crystal & space group & method & shear modulus [GPa] \\
\hline
Rb2Te2 & P63/mmc & ML-r²SCAN & 5.6 \\
AlPd$_2$Tb & P6$_3$/mmc, no. 194 & ML-r²SCAN & 40.4 \\
SnCr$_5$Se$_8$ & Cm, no. 8 & ML-r²SCAN+rVV10 & 27.3 \\
Mo$_2$V$_4$Nb$_2$C$_7$ & Cmmm, no. 65 & ML-r²SCAN & 188 \\
Cu$_4$Co$_2$In$_{21}$AlTi$_2$ & R$\bar{3}$m, no. 166 & ML-r²SCAN & 32.6 \\
Ti$_{12}$K$_5$O$_{32}$ & Fm$\bar{3}$m, no. 225 & ML-r²SCAN & 56 \\
FeMgLiO$_3$ & Imm2, no. 44 & ML-r²SCAN+U & 104 \\
HfLaSbO$_6$ & P312, no. 149 & ML-r²SCAN & 57 \\
HgAgPm$_2$ & Fm$\bar{3}$m, no. 225 & ML-r²SCAN & 21.6 \\
Ir$_6$Co$_5$V & Immm, no. 71 & ML-r²SCAN & 133 \\
SnCoMgF$_6$ & P$\bar{1}$, no. 2 & ML-r²SCAN+U & 24.7 \\
La$_2$GeSe & R$\bar{3}$m, no. 166 & ML-r²SCAN & 36.6 \\